Estimates for ideal, clean interfaces

surrogate r²SCAN+rVV10 gives the TaS₂(0001) (P6₃/mmc)/SrHg(100) (Pm3̄m) interface a work of separation W_sep of 2.4 J/m². surrogate r²SCAN+rVV10 gives the Cs₂PtC₂(101̄0) (P3̄m1)/Ge(110) (Fd3̄m) interface a work of separation W_sep of 0.4 J/m². surrogate r²SCAN+rVV10 predicts that P63/mmc La(0001) on P63/mmc Ru(10-11) has a work of separation W_sep of 3.9 J/m². surrogate r²SCAN+rVV10 predicts that Re(0001) on Y-ended YB2(0001) (aluminium diboride structure) (remark: this method has passed no lab check, and failed one on pairs that react) has a work of separation W_sep of 3.4 J/m². surrogate r²SCAN+rVV10 gives the TmTl(110) (Pm3̄m)/VIr₃(110) (Pm3̄m) interface a work of separation W_sep of 4.2 J/m². surrogate r²SCAN+rVV10 gives Ru(0001) deposited on ζ-Fe2N-structured W₂C(111) (remark: this method has passed no lab check, and failed one on pairs that react) a work of separation W_sep of 4.5 J/m². surrogate r²SCAN+rVV10 gives the Ni(100) (Fm3̄m)/SiS₂(100) (Ibam) interface (remark: this method failed a lab check: work of separation) a work of separation W_sep of 1.8 J/m². surrogate r²SCAN+rVV10 gives the AgAuF₄(110) (I4/mcm)/Ga₂Se₃(010) (Cc) interface a work of separation W_sep of 0.8 J/m².